Surrogate-model predictions

When titanium disulfide (0001) (P-3m1) grown on calcium sulfide (100) (Fm-3m) is calculated with surrogate r2SCAN+rVV10, the interfacial work of separation is 0.37 J/m². When manganese bismuth (10-10) (P63/mmc) grown on Ir3Ge7(110) (Im-3m) is calculated with surrogate r2SCAN+rVV10, the interfacial work of separation is 1.86 J/m². We ran surrogate r2SCAN+rVV10 on Ta2AlC(0001) (P63/mmc) grown on dizirconium silicide (211) (I4/mcm) and found that its interfacial work of separation is 4.54 J/m². We ran surrogate r2SCAN+rVV10 on aluminum(111) bonded to BaO-terminated barium titanate (001) (remark: this method failed a lab check: a work of adhesion's change between two substrates) and found that its interfacial work of separation is 0.57 J/m². When tantalum(111) (Im-3m) grown on Ti2AlC(0001) (P63/mmc) is calculated with surrogate r2SCAN+rVV10, the interfacial work of separation is 4.01 J/m². We ran surrogate r2SCAN+rVV10 on silica(001) (I-42d) grown on platinum(II) sulfide (001) (P42/mmc) and found that its interfacial work of separation is 1.25 J/m². We ran surrogate r2SCAN+rVV10 on barium zirconate (100) (Pm-3m) grown on sodium bromide (100) (Fm-3m) and found that its interfacial work of separation is 0.95 J/m². We ran surrogate r2SCAN+rVV10 on copper gallium sulfide (101) (I-42d) grown on cadmium diphosphide (110) (Pna21) and found that its interfacial work of separation is 1.12 J/m². We ran surrogate r2SCAN+rVV10 on NbAu2(10-11) (P6/mmm) grown on barium iodide (100) (Pnma) (remark: this method failed a lab check: work of separation) and found that its interfacial work of separation is 0.78 J/m². When calcium molybdate (001) (I41/a) grown on praseodymium aluminate (01-12) (R-3c) is calculated with surrogate r2SCAN+rVV10, the interfacial work of separation is 1.5 J/m². We ran surrogate r2SCAN+rVV10 on tungsten(100) (Pm-3n) grown on Ca3SnO(110) (Pm-3m) (remark: this method failed a lab check: work of separation) and found that its interfacial work of separation is 1.79 J/m². We ran surrogate r2SCAN+rVV10 on copper disulfide (100) (Pa-3) grown on niobium monoxide (110) (Pm-3m) and found that its interfacial work of separation is 2.28 J/m². When pentaniobium trisilicide (100) (I4/mcm) grown on lutetium oxide (100) (Ia-3) is calculated with surrogate r2SCAN+rVV10 (remark: this method failed a lab check: work of separation), the interfacial work of separation is 2.2 J/m². When Ta2Ni(110) (I4/mcm) grown on aluminum tantalate (010) (Pbcn) is calculated with surrogate r2SCAN+rVV10 (remark: this method failed a lab check: work of separation), the interfacial work of separation is 2.58 J/m². We ran surrogate r2SCAN+rVV10 on potassium bromide (100) (Fm-3m) grown on Ca3AsN(100) (Pnma) and found that its interfacial work of separation is 0.34 J/m². When Pm-3m ZrIr3(110) on Pm-3m VIr3(100) is calculated with surrogate r2SCAN+rVV10, the interfacial work of separation is 6.09 J/m². We ran surrogate r2SCAN+rVV10 on Pt2Ge3(100) (Pnma) grown on CaTi2O4(010) (Cmcm) and found that its interfacial work of separation is 2.09 J/m². When niobium carbide (100) (Fm-3m) grown on Mo2GaC(0001) (P63/mmc) is calculated with surrogate r2SCAN+rVV10, the interfacial work of separation is 4.01 J/m². When ScNi2(110) (Fd-3m) grown on cesium hexachloroplatinate (100) (Fm-3m) is calculated with surrogate r2SCAN+rVV10 (remark: this method failed a lab check: work of separation), the interfacial work of separation is 0.58 J/m². We ran surrogate r2SCAN+rVV10 on iron platinum (101) (P4/mmm) grown on ZrMo2(100) (Fd-3m) and found that its interfacial work of separation is 3.82 J/m². We ran surrogate r2SCAN+rVV10 on Ba3SnO(110) (Pm-3m) grown on LaMg3(100) (Fm-3m) and found that its interfacial work of separation is 0.93 J/m². When P21/c Pd7Se2(001) on Pnma Ru4Si3(001) is calculated with surrogate r2SCAN+rVV10, the interfacial work of separation is 3.02 J/m². When platinum silicide (100) (Pnma) grown on YCuO2(10-10) (P63/mmc) is calculated with surrogate r2SCAN+rVV10 (remark: this method failed a lab check: work of separation), the interfacial work of separation is 1.5 J/m². When Cs2P3(001) (Fmmm) grown on barium ditelluride (112) (I4/mcm) is calculated with surrogate r2SCAN+rVV10, the interfacial work of separation is 0.3 J/m².